Estimates from a network trained on simulations for materials that may not exist (not simulated directly):

compound	space group	method	adsorption energy of OH by RPBE [eV]
monoclinic Pt1 Si2(131) slab	C2/m	ML-RPBE	-0.9